Estimates, from a fitted model

Columns: ML-estimated band gap energy [electron volts]; ML-estimated highest phonon frequency [cm⁻¹]
P2S3: 3.11 557
Nb3Ca3BrO8: 1.51 728
EuSb2Te4: 0.41 160
AgAl0.58Ga0.42Te2: 1.74 311
Fe0.9Ni0.1Sb2S4: 0.86 362
NaNbS3: 1.38 419
Cu2W0.8Te0.2SeO7: 2.51 957
B2PtO5: 2.63 1169
TaIO: 1.29 594
Na2ZrSeO6: 3.78 870
PBr0.3I2.7: 2.46 352
Ga3K3Ge7O20: 4.95 936
GaTl3Se3: 1.33 231
Te0.995S0.005: 0.37 157
tetragonal CdAg2I4 (I-4, #82): 3.05 142
NaZn(SeO4)F: 4.80 937
Pr3Co2H2ClO8: 2.42 1696
Zn4CdK6Te8: 2.47 203
Co3TeAsI7: 1.55 275
Sr7Bi4Se13: 0.99 176
Tl0.3Rb0.7FeSe2: 0.73 290
rhombohedral Rb0.86K0.14HoS2 (R-3m, #166): 3.86 278
Mn2TlNbS6: 1.26 423
RbNdSe0.4S1.6: 3.35 247
SbCu0.99Ag0.01S2: 1.41 337
As0.01P0.99: 0.40 485
GePb2FeO4: 1.89 705
ScNaMgO3: 5.95 596
Sn0.05Pb0.95Se2: 0.62 256
Cu0.399Li0.021Bi2Se3: 0.64 198
La1.9Sm0.1Co2Se2O3: 1.38 515
Bi3Ba4S8Cl: 1.43 297